Formula, Space group, Case, Functional, Remark, Result
In₃TaTe₄, Pnma, -, "ML-HSE06, on the structure from r2SCAN+rVV10", -, optical dielectric constant ε∞ calculated with HSE06 11
Mg₃TiVN₅, P2₁, -, ML-r2SCAN, -, static dielectric constant ε0 13
strontium zirconium oxide (SrZrO₃), Pm3̄m, "(110) face, from the bulk band edges", ML-HSE06, -, ionization energy 6.9 eV
Sc2CoIr, P4/mmm, (102) surface, ML-r2SCAN, -, surface formation energy 2.0 J/m²
amorphous Sb41Hf59, -, -, ML-r2SCAN+rVV10, a learned potential made the glass, Young's modulus (Y) 87 GPa
In2TeSe4, I4/m, N on Te's site, "an ML model of the study of a defect (r2SCAN+rVV10, against HSE06's band edges)", further charges may be stable, mid-gap defect formation energy in the most favourable chemical-potential limit 3.4 eV
Cd0.9375Mg0.0625Se0.5625Te0.4375/Hg0.5Mg0.5Se0.625Te0.375 on GaSb(110), -, -, ML-HSE06 + SOC, this method failed a lab check, conduction band discontinuity ΔEc (positive if higher in Hg₀.₅Mg₀.₅Se₀.₆₂₅Te₀.₃₇₅) -0.2 eV
trivanadium silicide (V₃Si), Pm3̄n, (111) face, ML-PBEsol, -, work function 4.1 eV
crystalline Zr₃TaN₄/HfO₂ stack, -, -, ML-r2SCAN, a learned potential made the glass, unrelaxed W_sep 1.2 J/m²
"In₀.₁₈₇₅Al₀.₁₂₅Ga₀.₆₈₇₅As₀.₃₇₅P₀.₆₂₅/InAlP (In fraction 0.5) heterojunction, pseudomorphic on GaAs(001)", -, -, ML-HSE06 + SOC, this method failed a lab check, valence band discontinuity ΔEv (positive if higher in In₀.₁₈₇₅Al₀.₁₂₅Ga₀.₆₈₇₅As₀.₃₇₅P₀.₆₂₅) 0.5 eV
P63mc AlN(11-20) on P21/c SrNb2O6(101), -, -, ML-r2SCAN+rVV10, this method failed a lab check, work of separation per unit area 1.5 J/m²
La2AgAlSe5, P21, -, ML-HSE06, -, estimated bandgap 2.0 eV
a-Ga₀.₄₈Al₀.₂₈Si₀.₁₂Zn₀.₁₂Ox, -, -, ML-r2SCAN, a learned potential made the glass, static relative permittivity εr 10
TiPt₅Sb, P4/mmm, (311) face, ML-RPBE, -, E_ads of CH₃ (RPBE) 0.6 eV
SrMn₂Sb₂, P3̄m1, "Mn/Sr site exchange, charge: 0", ML-r2SCAN+rVV10, -, energy required to interchange two atoms on nearby lattice sites 3.0 eV
FeV₄O₁₂, P1, (100) face, ML-r2SCAN+U, -, ionization energy 8.3 eV
Sr₂TiTa₂MoO₁₂, P3, -, ML-HSE06, without LO-TO splitting, maximum zone-center phonon frequency (no LO-TO splitting) 851 cm⁻¹
Ba₅Cu₁₂HgSi₆Bi₂₄, C2, (132) face, ML-r2SCAN, -, work function 4.0 eV
C2/m Lu2Si2O7(110) on Pnma Sb2S3(100), -, -, ML-r2SCAN+rVV10, this method failed a lab check, work of separation per unit area 0.4 J/m²
Cmcm NbB(010) on Pcca BiBO3(001), -, -, ML-r2SCAN+rVV10, this method failed a lab check, work of separation per unit area 2.3 J/m²
amorphous Zr73Fe18B9, -, -, ML-r2SCAN, a learned potential made the glass, energy of formation from the elements 0.0 eV atom⁻¹
Sc(0001) on Si-ended Ti3SiC2(0001) (312 MAX structure), -, -, ML-r2SCAN+rVV10, this method failed a lab check, interface separation energy 4.2 J/m²
TiV₂, Fd3̄m, "neutral vacant Ti site, Ti-rich", ML-r2SCAN, -, defect formation enthalpy ΔHf 3.6 eV
Ba3CaRe2N6, P-3m1, "Re migration by the interstitial mechanism, charge: 2, path: the easiest", ML-r2SCAN on a learned potential's paths, -, diffusion energy barrier 1.2 eV
La₂Pd₆BAs, R3̄m, -, ML-r2SCAN, -, incompressibility 124 GPa
CdTiGeS5, C2/m, -, ML-r2SCAN+U, -, ΔEf -0.8 eV atom⁻¹
film of P6₃/mmc Pt₂B(0001) on Fd3̄m MgAl₂O₄(110), -, -, ML-r2SCAN+rVV10 with HSE06 band edges, this method failed a lab check, n-type SBH 3.8 eV
Mn6ZnGa, P4/mmm, -, ML-r2SCAN, -, intraband plasma frequency 3.4 eV
ThSeS, Pnma, -, ML-HSE06, -, ΔEf -2.2 eV atom⁻¹
Zr in Ru at 900 K, -, -, ML-r2SCAN, -, ΔG_seg at grain boundaries -0.6 eV
amorphous Mo50B33H17 at 2.183 g/cm³, -, -, ML-r2SCAN+rVV10, a learned potential made the glass, energy of formation from the elements 0.1 eV atom⁻¹
HfMoPdPbO4, Cmme, -, ML-HSE06, -, estimated bandgap 0.0 eV